Machine-learning estimates, not calculations

β-Si3N4, single O atom replacing N paired with Mn at an interstitial site at nearest-neighbour distance; ML-estimated HSE06 (remark: shallow levels aren't counted); ε(+3/+2) referenced to the valence band edge: 0.69 eV
wurtzite ZnO, S at a site normally held by O immediately neighbouring the Si-on-O substitution; surrogate HSE06 (remark: shallow levels aren't counted); +4/+2 level, VBM-referenced: 0.4 eV
wurtzite GaN, complex of yttrium replacing a gallium atom and a vacant gallium site; ML-predicted HSE06 (remark: shallow levels aren't counted); ε(0/-1) referenced to the valence band edge: 1.46 eV
diamond, O at a site normally held by C in the first coordination shell of the Sc_C substitutional defect; ML-predicted HSE06 (remark: shallow levels aren't counted); energy of the +1/0 transition above the valence band top: 1.48 eV